Learned estimates of DFT results

We ran ML-HSE06+SOC on InAs/InxGa1−xSb (x = 0.4375) on GaSb(001) (remark: this method failed a lab check) and found that its valence band offset (InAs relative to In0.4375Ga0.5625Sb) is -0.73 eV.
When the Co–S antisite pair in pyrite cobalt disulphide (charge: 0) is calculated with ML-r2SCAN, the ΔE for site exchange of a nearby atom pair is 6.28 eV.
We ran ML-r2SCAN+rVV10 on AlSi2Bi in C2/m and found that its formation enthalpy is 0.10 eV per atom.
We ran ML-r2SCAN+rVV10 on a-Si34Se26S40 (remark: a learned potential made the glass) and found that its ΔEf is -0.51 eV per atom.
When MgO6Sb3 in R-3, #148 is calculated with ML-r2SCAN, the formation enthalpy is -1.59 eV per atom.
We ran ML-HSE06+SOC on InAs/InxGa1−xSb (x = 0.3125) on InAs(110) (remark: this method failed a lab check) and found that its conduction band offset (In0.3125Ga0.6875Sb relative to InAs) is 0.87 eV.
When F7NaPdZr in Pnna, #52 is calculated with ML-r2SCAN, the effective mass of holes is 20.3 mₑ.
When amorphous In55Sn39Ge6 oxide is calculated with ML-r2SCAN+rVV10 (remark: a learned potential made the glass), the Young's modulus (Y) is 114 GPa.
When BaSr2YGaFeNi2 in F-43m is calculated with ML-r2SCAN, the formation enthalpy is -0.05 eV per atom.
We ran ML-r2SCAN+rVV10 on K3STe2 in P-1, #2 and found that its effective mass of holes is 1.70 mₑ.
We ran ML-r2SCAN+rVV10 on a neutral Cu vacancy in Cu3VS4 in P-43m (Cu-rich) and found that its defect formation enthalpy ΔHf is 1.17 eV.
When In(101) on TaB(101) (CrB structure) is calculated with ML-r2SCAN+rVV10 (remark: this method failed a lab check), the work of separation W_sep is 2.32 J/m².